Approximate values from a learned model for known or invented materials (not simulated directly)

[ML-r²SCAN] CH3LaO7S (P43), (110) surface: E_surf = 0.41 J m⁻²
[ML-r²SCAN] La5Au2 (C2/c, no. 15), (100)-oriented surface: E_surf = 0.85 J m⁻²
[ML-PBEsol] Sn2VMo2 (R-3m, no. 166), (0001)-oriented surface: E_surf = 0.53 J m⁻²
[ML-r2SCAN+rVV10] BaAgAuSiTe4 (C2), (30-1) surface: E_surf = 0.40 J m⁻²
[ML-r2SCAN+D3] ZnTeSe2 (I-43m, no. 217), (110)-oriented surface: E_surf = 0.18 J m⁻²
[ML-r²SCAN] Ta6InSb (Pm-3, no. 200), (111)-oriented surface: E_surf = 2.05 J m⁻²
[ML-r²SCAN] Sc3HAu2 (P-3m1, no. 164), (0001)-oriented surface: E_surf = 1.18 J m⁻²
[ML-r2SCAN+rVV10] SrCuIn (Pnma), (101) surface: E_surf = 0.68 J m⁻²